Estimated by a model fitted to DFT

Calculations on a vacancy of Zn next to interstitial Na in zinc-blende ZnSe in F-43m with ML-estimated hybrid DFT (HSE06) yield a complex binding energy (neutral defects, energy released on pairing) of 2.66 eV.

With surrogate hybrid DFT (HSE06), we obtain for Sr_Ga–S_O in β-Ga2O3 a complex binding energy ((S_O–Sr_Ga)^+3 formed from S_O^+4 + Sr_Ga^-1, energy released on pairing) of 2.11 eV.